Machine-learning estimates, not calculations

Formula & Method & Remark & Interfacial work of separation [J/m^2] \\
\hline
fluorite-type ceria(111) with a tantalum(110) overlayer & surrogate r2SCAN+rVV10 & this method failed a lab check: a work of adhesion's change between two substrates & 3.2 \\
film of LiTl(110) on praseodymium dihydride (111) & surrogate r2SCAN+rVV10 & - & 1 \\
Fm-3m Ag(100) on P63/mmc La(0001) & surrogate r2SCAN+rVV10 & - & 2.1 \\
film of CuRhO$_{2}$(10$\bar{1}$4) on t-HfO$_{2}$(101) & surrogate r2SCAN+rVV10 & - & 1.3 \\
Pnma Mg2SiO4(010) on P212121 Ag2GeO3(010) & surrogate r2SCAN+rVV10 & - & 1.8 \\
film of niobium arsenide (103) on hafnium carbide (100) & surrogate r2SCAN+rVV10 & - & 1.5 \\
film of hafnium ditelluride (0001) on tungsten disilicide (001) & surrogate r2SCAN+rVV10 & - & 0.7 \\
film of copper indium diselenide (101) on potassium auride oxide (110) & surrogate r2SCAN+rVV10 & - & 0.4 \\
film of Bi$_{2}$OS$_{2}$(001) on barium carbonate (101) & surrogate r2SCAN+rVV10 & - & 0.3 \\
film of cobalt disilicide (110) on CoPt(001) & surrogate r2SCAN+rVV10 & - & 4.3 \\
P-3m1 Co2AlSi2(11-20) on Fm-3m PbTe(110) & surrogate r2SCAN+rVV10 & this method failed a lab check: work of separation & 1.2 \\
film of beryllium sulfide (100) on AgCd$_{2}$GaS$_{4}$(100) & surrogate r2SCAN+rVV10 & - & 1.4 \\
TiO2-terminated cubic perovskite-type barium titanate (001) with an yttrium(0001) overlayer & surrogate r2SCAN+rVV10 & this method failed a lab check: a work of adhesion's change between two substrates & 3.1 \\
film of KLaO$_{2}$(10$\bar{1}$4) on cubic hafnium oxide (110) & surrogate r2SCAN+rVV10 & - & 1.7 \\
Pnma TiSi(110) on Cmcm ZrSi(001) & surrogate r2SCAN+rVV10 & - & 2.6 \\
film of indium monosulfide (101) on RbHoO$_{2}$(0001) & surrogate r2SCAN+rVV10 & - & 0.4 \\
Pnma Pt2Ge3(100) on Pm-3m FeCo(110) & surrogate r2SCAN+rVV10 & - & 3.3 \\
Fd-3m LuRh2(100) on C2/c BiVO4(010) & surrogate r2SCAN+rVV10 & this method failed a lab check: work of separation & 2.2 \\
film of tin(110) on Ta$_{2}$Ni(110) & surrogate r2SCAN+rVV10 & - & 3.3 \\
film of Nb$_{5}$N$_{6}$(0001) on Ta$_{5}$N$_{6}$(0001) & surrogate r2SCAN+rVV10 & - & 5.5 \\
P4/mmm PdHg(101) on Fm-3m LiCl(100) & surrogate r2SCAN+rVV10 & this method failed a lab check: work of separation & 0.4 \\
film of SrNbO$_{3}$(010) on NdZn(100) & surrogate r2SCAN+rVV10 & - & 2.5 \\
film of Cu$_{3}$Sn(100) on V$_{3}$S(101) & surrogate r2SCAN+rVV10 & - & 2.6 \\
film of cubic niobium nitride (100) on Ga$_{4}$GeO$_{8}$(20$\bar{1}$) & surrogate r2SCAN+rVV10 & this method failed a lab check: work of separation & 1.2 \\
Pm-3m PaIr3(111) on R-3m Bi3Se4(0001) & surrogate r2SCAN+rVV10 & - & 2.1 \\
film of SmRh(111) on Gd$_{3}$NbO$_{7}$(111) & surrogate r2SCAN+rVV10 & this method failed a lab check: work of separation & 1.9 \\
film of Ti$_{5}$Te$_{4}$(110) on tantalum(100) & surrogate r2SCAN+rVV10 & - & 2 \\
film of ruthenium aluminide (110) on FeAl$_{3}$Si$_{2}$(001) & surrogate r2SCAN+rVV10 & - & 4 \\
film of molybdenum(110) on zinc pyrovanadate (111) & surrogate r2SCAN+rVV10 & this method failed a lab check: work of separation & 2.6 \\
scheelite-type calcium molybdate (001) with a palladium(111) overlayer & surrogate r2SCAN+rVV10 & this method failed a lab check: a work of adhesion's change between two substrates & 0.8 \\
P63/mmc Tc(0001) on Cmcm CaTi2O4(021) & surrogate r2SCAN+rVV10 & - & 3.2 \\
film of mercuric iodide (001) on PrSF(001) & surrogate r2SCAN+rVV10 & - & 0.2 \\